Properties predicted by machine learning for real and hypothetical materials (not first-principles results)

SrAl2(VO4)2·2H2O in C2/m by ML-r2SCAN+U → hole mass 8.4 m0